According to ML-r²SCAN+rVV10, orthorhombic GeIrSrZr (Pmmn, no. 59) has an estimated VBM–CBM gap of 0.00 eV.

At the ML-r2SCAN level, tetragonal HfNbO6Sr2 (P4/mmm, no. 123) shows an estimated VBM–CBM gap of 0.00 eV.